Estimates for ideal, clean interfaces

## La(001) in contact with SnO₂(110) (rutile structure)
ML-predicted r²SCAN+rVV10 results
remark: this method failed a lab check: a work of adhesion's change between two substrates
ideal work of separation: 3.47 J m-2

## AgInTe₂(110) on a ScTaO₄(110) substrate
ML-predicted r²SCAN+rVV10 results
ideal work of separation: 0.48 J m-2

## Pnnm Pd2B(110) on R-3m CuInO2(11-20)
ML-predicted r²SCAN+rVV10 results
remark: this method failed a lab check: work of separation
ideal work of separation: 1.62 J m-2

## Pm-3m TmAu(110) on P3221 SiO2(10-10)
ML-predicted r²SCAN+rVV10 results
remark: this method failed a lab check: work of separation
ideal work of separation: 3.12 J m-2